Estimates for ideal, clean interfaces

YbPd(110) [Pm3̄m]/WSe₂(0001) [P6₃/mmc] interface by ML-r2SCAN+rVV10 (remark: this method failed a lab check: work of separation) => ideal work of separation (W_sep) 1 J/m2
Cu₃Au(100) [Pm3̄m]/Pd₇Se₄(010) [P2₁2₁2] interface by ML-r2SCAN+rVV10 => ideal work of separation (W_sep) 2.7 J/m2
P6/mmm YB2(11-20) on R-3m PtCoO2(11-20) by ML-r2SCAN+rVV10 => ideal work of separation (W_sep) 3 J/m2
antifluorite-structured Li₂O(111) covered by Ag(001) by ML-r2SCAN+rVV10 (remark: this method failed a lab check: a work of adhesion's change between two substrates) => separation work 0.7 J/m2
Cu(100) [Fm3̄m]/SrSn₂As₂(0001) [R3̄m] interface by ML-r2SCAN+rVV10 => ideal work of separation (W_sep) 1.3 J/m2
HgPo(110) [Fm3̄m]/Ta₅Si₃(110) [I4/mcm] interface by ML-r2SCAN+rVV10 => ideal work of separation (W_sep) 2.8 J/m2
Ti(101̄1) [P6₃/mmc]/ZrGe₂(021) [Cmcm] interface by ML-r2SCAN+rVV10 => ideal work of separation (W_sep) 3.7 J/m2
CrB-structured NbB(111) covered by Sc(0001) by ML-r2SCAN+rVV10 (remark: this method has passed no lab check, and failed one on pairs that react) => separation work 4 J/m2
PbSe(110) [Fm3̄m]/InOF(101) [Fddd] interface by ML-r2SCAN+rVV10 => ideal work of separation (W_sep) 0.7 J/m2
TaN(112̄0) [P6̄m2]/BaMg₂Bi₂(0001) [P3̄m1] interface by ML-r2SCAN+rVV10 (remark: this method failed a lab check: work of separation) => ideal work of separation (W_sep) 2.2 J/m2
SrHg(110) [Pm3̄m]/SiO₂(101) [P4₃2₁2] interface by ML-r2SCAN+rVV10 (remark: this method failed a lab check: work of separation) => ideal work of separation (W_sep) 2.5 J/m2
Ga(010) on Sn-ended Ti2SnC(0001) (211 MAX structure) by ML-r2SCAN+rVV10 (remark: this method has passed no lab check, and failed one on pairs that react) => separation work 1.7 J/m2
rock salt-structured VN(001) covered by TiN(001) by ML-r2SCAN+rVV10 (remark: this method has passed no lab check, and failed one on pairs that react) => separation work 1.3 J/m2
Mg(0001) [P6₃/mmc]/ZnTe(111)B [F4̄3m] interface by ML-r2SCAN+rVV10 (remark: this method failed a lab check: work of separation) => ideal work of separation (W_sep) 0.6 J/m2
SiC(101̄0) (4H type) covered by Pt₃Sn(111) by ML-r2SCAN+rVV10 (remark: this method failed its lab check) => separation work 3.4 J/m2
Sr-terminated orthorhombic perovskite-structured SrZrO₃(010) covered by NiAl(110) by ML-r2SCAN+rVV10 (remark: this method failed a lab check: a work of adhesion's change between two substrates) => separation work 1.1 J/m2
MnIr(101) [P4/mmm]/Ti₂AlC(0001) [P6₃/mmc] interface by ML-r2SCAN+rVV10 => ideal work of separation (W_sep) 4.9 J/m2
rutile-structured ZnF₂(110) covered by Pb(001) by ML-r2SCAN+rVV10 (remark: this method failed a lab check: a work of adhesion's change between two substrates) => separation work 0.4 J/m2
TiO2-terminated cubic perovskite-structured BaTiO₃(001) covered by Bi(0001) by ML-r2SCAN+rVV10 (remark: this method failed a lab check: a work of adhesion's change between two substrates) => separation work 0.5 J/m2
I4/mmm In(001) on P-3m1 BaMg2Sb2(0001) by ML-r2SCAN+rVV10 (remark: this method failed a lab check: work of separation) => ideal work of separation (W_sep) 0.7 J/m2
CuAl₂(211) [I4/mcm]/RbO(011) [Immm] interface by ML-r2SCAN+rVV10 (remark: this method failed a lab check: work of separation) => ideal work of separation (W_sep) 0.5 J/m2
I41/amd WB(001) on R-3m Bi(0001) by ML-r2SCAN+rVV10 => ideal work of separation (W_sep) 1 J/m2
Co₂Si(001) [Pnma]/TeO₂(101) [P4₁2₁2] interface by ML-r2SCAN+rVV10 (remark: this method failed a lab check: work of separation) => ideal work of separation (W_sep) 1.5 J/m2
VTc(111) [Pm3̄m]/Ag₂GeS₃(100) [Cmc2₁] interface by ML-r2SCAN+rVV10 (remark: this method failed a lab check: work of separation) => ideal work of separation (W_sep) 2.5 J/m2
P4/mcc TaTe4(110) on F-43m ZnS(110) by ML-r2SCAN+rVV10 (remark: this method failed a lab check: work of separation) => ideal work of separation (W_sep) 0.2 J/m2
HoTl(100) [Pm3̄m]/TbZn(100) [Pm3̄m] interface by ML-r2SCAN+rVV10 => ideal work of separation (W_sep) 2.8 J/m2
zircon-structured YPO₄(100) covered by Ru(0001) by ML-r2SCAN+rVV10 (remark: this method failed a lab check: a work of adhesion's change between two substrates) => separation work 0.9 J/m2
thortveitite-structured Sc₂Si₂O₇(110) covered by TiN(001) by ML-r2SCAN+rVV10 (remark: this method failed a lab check: a work of adhesion's change between two substrates) => separation work 0.9 J/m2
P4/mbm Hf3Si2(100) on P21212 Pd7Se4(010) by ML-r2SCAN+rVV10 => ideal work of separation (W_sep) 4 J/m2
I4/m Ta4N5(100) on Pnma BiF3(010) by ML-r2SCAN+rVV10 (remark: this method failed a lab check: work of separation) => ideal work of separation (W_sep) 2 J/m2
Cmcm ScGe(010) on R-3c Zr3O(10-11) by ML-r2SCAN+rVV10 => ideal work of separation (W_sep) 2.3 J/m2
Al(100) [Fm3̄m]/Ir₃Si₄(100) [Pnma] interface by ML-r2SCAN+rVV10 => ideal work of separation (W_sep) 2.7 J/m2